Estimates, from a fitted model

For each compound: ML-estimated ΔH_f [eV/atom]; ML-estimated average volume per atom [Å³]
Pu₀.₂U₀.₈Sn₃ is -0.36 25
Ga₄NiU is -0.44 17.2
N₂O₈U is -1.21 14.6
O₇Pr₂Th₂ is -3.98 15.4
H₈MnO₈U is -1.62 9.6
NpRh₂ is -0.58 17.3
SnTh is -0.70 30
Np₄P₅ is -1.24 21
Li3U2As5 is -0.85 19.8
Cs₂I₆NaPu is -1.62 46
Ti₂U (P6₃/mmc, #194) is 0.00 19.4
O₇SrU₂ is -3.34 15.3
Am₂Te₃ is -1.51 31
ThTi2Se6 is -1.42 24
Li4UNb6O20 is -2.85 12.4
Ge2Th is -0.62 23
U3Ge is -0.25 21
PuS₄Si (I4₁/amd, #141) is -1.37 23
Cl₆LiPuTl₂ is -1.85 28
LaO₇PaSm₂ is -3.87 15.1
Cs₂O₇U₂ (P2₁/c, #14) is -3.07 19.3
Na₃NpO₁₀Te₂ is -1.94 13.6
PuS₂ (Fm3̄m, #225) is -1.87 21
AlU is -0.23 21